Neural-network predictions for possibly hypothetical materials (not simulated directly)

According to ML-r2SCAN, Ga2Al2O7 (space group P63/mmc, no. 194) has an average electron effective mass of 0.82 m_e.
According to ML-r2SCAN+rVV10, TaY3SbTe4 (space group I4/mmm, no. 139) has an E_form of -1.19 eV/atom.